# Surrogate-model predictions for possibly hypothetical materials

We ran ML-r²SCAN+U on NiBaTeO6 in #149 and found that its static dielectric constant is 11. When NbBa2TlO6 in #29 is calculated with ML-DFT-r2SCAN, the static dielectric constant is 38.